{"compound": "tetragonal YZrPd6 intermetallic", "space_group": "P4/mmm", "method": "ML-DFT (r2SCAN)", "plasma energy ħω_p [eV]": 3.9}
{"compound": "tetragonal MnCuAl2 intermetallic", "space_group": "P4/mmm", "method": "ML-DFT (r2SCAN)", "plasma energy ħω_p [eV]": 5.4}
{"compound": "cubic CaLaMgIn intermetallic", "space_group": "F-43m", "method": "ML-DFT (r2SCAN)", "plasma energy ħω_p [eV]": 2.6}
{"compound": "orthorhombic TaPdAl6 intermetallic", "space_group": "Fmmm", "method": "ML-DFT (r2SCAN)", "plasma energy ħω_p [eV]": 3.9}